{"compound": "film of Sc(0001) on MoSi-terminated A15-type Mo₃Si(001)", "method": "ML-r²SCAN+rVV10", "remark": "this method failed a lab check", "work of separation W_sep [J/m2]": 3.82}
{"compound": "CuZn(110) on Ga-ended Ti2GaC(0001) (211 MAX structure)", "method": "ML-r²SCAN+rVV10", "remark": "this method failed a lab check", "work of separation W_sep [J/m2]": 2.66}
{"compound": "film of Na(110) on FeSi-type CoSi(110)", "method": "ML-r²SCAN+rVV10", "remark": "this method failed a lab check", "work of separation W_sep [J/m2]": 1.46}
{"compound": "film of Pb(111) on Sr-terminated orthorhombic perovskite-type SrHfO₃(010)", "method": "ML-r²SCAN+rVV10", "remark": "this method failed a lab check", "work of separation W_sep [J/m2]": 0.54}
{"compound": "film of Sb(0001) on Mo-terminated CuAl2-type Mo₂B(001)", "method": "ML-r²SCAN+rVV10", "remark": "this method failed a lab check", "work of separation W_sep [J/m2]": 2.26}
{"compound": "film of K(110) on wurtzite-type BeO(10−10)", "method": "ML-r²SCAN+rVV10", "remark": "this method failed a lab check", "work of separation W_sep [J/m2]": 0.22}
{"compound": "La(111) on ZnO(10−10) (wurtzite structure)", "method": "ML-r²SCAN+rVV10", "remark": "this method failed a lab check", "work of separation W_sep [J/m2]": 2.34}
{"compound": "film of Rh(111) on Hf-terminated orthorhombic perovskite-type SrHfO₃(010)", "method": "ML-r²SCAN+rVV10", "remark": "this method failed a lab check", "work of separation W_sep [J/m2]": 1.61}
{"compound": "film of Au(111) on rock salt-type ScN(001)", "method": "ML-r²SCAN+rVV10", "remark": "this method failed a lab check", "work of separation W_sep [J/m2]": 1.34}
{"compound": "film of Nb(110) on tungsten carbide-type MoC(10−11)", "method": "ML-r²SCAN+rVV10", "remark": "this method failed a lab check", "work of separation W_sep [J/m2]": 4.45}
{"compound": "film of TiAl(101) on rutile-type RuO₂(100)", "method": "ML-r²SCAN+rVV10", "remark": "this method failed a lab check", "work of separation W_sep [J/m2]": 5.39}
{"compound": "Mo(110) on LaInO3(100) (orthorhombic perovskite structure)", "method": "ML-r²SCAN+rVV10", "remark": "this method failed a lab check", "work of separation W_sep [J/m2]": 2.73}
{"compound": "film of Sb(0001) on FeB-type TiSi(110)", "method": "ML-r²SCAN+rVV10", "remark": "this method failed a lab check", "work of separation W_sep [J/m2]": 0.90}
{"compound": "film of Sr(001) on V-terminated A15-type V₃Si(001)", "method": "ML-r²SCAN+rVV10", "remark": "this method failed a lab check", "work of separation W_sep [J/m2]": 1.74}
{"compound": "Al(111) on Al-ended V2AlC(0001) (211 MAX structure)", "method": "ML-r²SCAN+rVV10", "remark": "this method failed a lab check", "work of separation W_sep [J/m2]": 2.24}
{"compound": "RuAl(110) on N-ended Ta2N(11−21) (ε-Fe2N structure)", "method": "ML-r²SCAN+rVV10", "remark": "this method failed a lab check", "work of separation W_sep [J/m2]": 3.17}
{"compound": "film of TiAl(101) on ζ-Fe2N-type V₂C(110)", "method": "ML-r²SCAN+rVV10", "remark": "this method failed a lab check", "work of separation W_sep [J/m2]": 4.01}
{"compound": "film of Fe(110) on scheelite-type SrMoO₄(001)", "method": "ML-r²SCAN+rVV10", "remark": "this method failed a lab check", "work of separation W_sep [J/m2]": 1.21}
{"compound": "film of Ag(001) on β-NaFeO2-type LiGaO₂(010)", "method": "ML-r²SCAN+rVV10", "remark": "this method failed a lab check", "work of separation W_sep [J/m2]": 0.93}
{"compound": "Pb(001) on Hf-ended HfB2(0001) (aluminium diboride structure)", "method": "ML-r²SCAN+rVV10", "remark": "this method failed a lab check", "work of separation W_sep [J/m2]": 2.52}
{"compound": "Al(111) on NaTaO3(120) (orthorhombic perovskite structure)", "method": "ML-r²SCAN+rVV10", "remark": "this method failed a lab check", "work of separation W_sep [J/m2]": 0.82}
{"compound": "film of RuAl(110) on zircon-type ZrSiO₄(100)", "method": "ML-r²SCAN+rVV10", "remark": "this method failed a lab check", "work of separation W_sep [J/m2]": 1.09}
{"compound": "film of RuAl(110) on CuAl2-type Ni₂B(101)", "method": "ML-r²SCAN+rVV10", "remark": "this method failed a lab check", "work of separation W_sep [J/m2]": 4.39}
{"compound": "Li(110) on TiO2(001) (anatase structure)", "method": "ML-r²SCAN+rVV10", "remark": "this method failed a lab check", "work of separation W_sep [J/m2]": 2.06}